Estimates for ideal, clean interfaces

ML-r²SCAN+rVV10 run on cubic NdHg(100) deposited on rhombohedral Y₂C(0001) finished: work of separation per unit area = 2.1 J/m2
ML-r²SCAN+rVV10 run on hexagonal WN(10-10) deposited on tetragonal Pt₂Si(100) finished: work of separation per unit area = 1.1 J/m2
ML-r²SCAN+rVV10 run on tetragonal Ba₂Nb₅O₉(001) deposited on hexagonal WSe₂(0001) (remark: this method failed a lab check: work of separation) finished: work of separation per unit area = 0.9 J/m2